Properties predicted by machine learning for possibly hypothetical materials:

Formula & Space group & System & Method & Remark & Result \\
\hline
amorphous Si50Y31Sc13Ti6 oxide & - & - & ML-DFT (r2SCAN) & a learned potential made the glass & formation energy -3.31 eV/atom \\
Ba$_{2}$ZrSe$_{2}$S$_{2}$ & Pbam & Sb$_\text{Se}$, in the growth that favours it most & ML-r²SCAN with HSE06 band edges & further charges may be stable & formation energy for E$_{F}$ in the middle of the band gap 1.29 eV \\
Ta2Ni on SiGe(001) & - & - & ML-r²SCAN with HSE06 band edges & this method failed a lab check & E$_{c}$ − E$_{F}$ at the interface 0.64 eV \\
FeGeO$_{3}$(OH) & Pm & - & ML-r²SCAN+U and HSE06 & - & high-frequency dielectric constant 4.16 \\
MgSbF$_{5}$ & C2/c & (010) facet & ML-r²SCAN+rVV10 & - & specific surface energy 0.38 J m⁻² \\
CaSrCoF$_{6}$ & P-31c & - & ML-PBEsol+U & without LO-TO splitting & highest Γ-point phonon frequency 448 cm⁻¹ \\
La12AlCo2Sb8 & Pbam & (130) surface & ML-r²SCAN+rVV10 & - & electron work function 3.34 eV \\
ZnSe/In$_{0.125}$Al$_{0.875}$As heterojunction on InP(001) & - & - & ML-HSE06 + SOC & this method failed a lab check & conduction band offset of the second layer with respect to the first layer 0.25 eV \\
a-Si$_{19.9}$Al$_{14.4}$Y$_{2.6}$O$_{58.7}$N$_{4.4}$ & - & - & ML-DFT (r2SCAN) & a learned potential made the glass & formation energy -2.89 eV/atom \\
Na$_{2}$AgSiO$_{4}$ & P-42c & - & ML-DFT (r2SCAN) & - & high-frequency dielectric constant 4.02 \\
LaZnInS3 & Pnma & (011) surface & ML-r²SCAN+rVV10 & - & VBM depth below vacuum 5.02 eV \\
BaZnAsF & P4/nmm & Pr$_\text{Ba}$ & ML-r²SCAN with HSE06 band edges & further charges may be stable; 4f levels left out & ε(1+/0) − E$_{v}$ 1.04 eV \\
Mg$_{3}$Cu$_{6}$Au$_{2}$ & Cmmm & - & ML-r²SCAN+rVV10, from the Fermi surface & - & mean plasma energy ħω_p 6.74 eV \\
La$_{3}$Zn$_{3}$Ni$_{3}$RhSe$_{2}$ & R3m & - & ML-DFT (r2SCAN) & - & compression modulus 85 GPa \\
Hf$_{3}$YN$_{5}$ & Cmcm & - & ML-DFT (r2SCAN) & - & predicted bandgap energy 0.39 eV \\
Pt$_{3}$AgBi & P2$_{1}$/m & (10-3) facet & ML-DFT (PBEsol) & - & electron work function 4.79 eV \\
CsLuMg$_{2}$Sb$_{2}$ & P-1 & (13-2) facet & ML-DFT (r2SCAN) & - & specific surface energy 0.33 J m⁻² \\
Zr$_{8}$Mn$_{12}$GaSi$_{14}$AuC$_{2}$ & R3 & - & ML-DFT (r2SCAN) & - & E$_{f}$ -0.56 eV/atom \\
ZrAu$_{2}$AsP & Pm & (001) facet & ML-r²SCAN+rVV10 & - & electron work function 4.99 eV \\
Zr4IrGa3 & R3m & - & ML-DFT (r2SCAN) & - & Drude plasma energy ħΩ_p 2.17 eV \\
Y$_{5}$Sc$_{6}$Cr$_{3}$Ni$_{4}$Ir$_{6}$ & Cmme & - & ML-DFT (r2SCAN) & - & E$_{f}$ -0.65 eV/atom \\
VS$_{2}$–monolayer PtSe$_{2}$ interface & - & - & ML-r²SCAN+rVV10 with HSE06 band edges & this method failed a lab check & E$_{c}$ − E$_{F}$ at the interface 1.23 eV \\
AlAs$_{0.6875}$P$_{0.3125}$/Al$_{0.3125}$Ga$_{0.6875}$As$_{0.1875}$P$_{0.8125}$ heterojunction on Al$_{0.0625}$Ga$_{0.9375}$As(001) & - & - & ML-HSE06 + SOC & this method failed a lab check & valence band offset of the first layer with respect to the second layer -0.26 eV \\
Ta$_{2}$N(10-10)/FeSn(10-10) interface & - & - & ML-r²SCAN+rVV10 & this method failed a lab check & ideal work of separation 3.20 J m⁻² \\
Cr3Si & Pm-3n & Cr migration by the vacancy mechanism, path: the easiest & ML-r²SCAN on a learned potential's paths & - & migration energy ΔE$_{m}$ 1.32 eV \\
CuGa$_{4}$ & P4/mmm & - & ML-DFT (r2SCAN) & - & Drude plasma energy ħΩ_p 8.99 eV \\
Y$_{3}$TiO$_{6}$ & R-3 & - & ML-r²SCAN+U & - & hole effective mass m$_{h}$* 14.7 m₀ \\
aluminum carbide & P-3m1 & (10-11) facet & ML-DFT (r2SCAN) & - & specific surface energy 1.62 J m⁻² \\
Fm-3m RbCl(100) on Cmce BaB2Se6(001) & - & - & ML-r²SCAN+rVV10 with HSE06 band edges & - & valence band offset of the film with respect to the substrate -1.34 eV \\
MnZn$_{3}$ & Pm-3m & - & ML-DFT (r2SCAN) & - & direction-averaged coefficient of linear thermal expansion (CLTE) at 300 K 19.9 ppm/K \\
Ra$_{3}$OsO$_{7}$ & P4/mbm & - & ML-DFT (r2SCAN) & - & compression modulus 79 GPa \\
Sc$_{4}$ZnP$_{2}$ & I4/mmm & - & ML-DFT (r2SCAN) & - & predicted bandgap energy 0.00 eV \\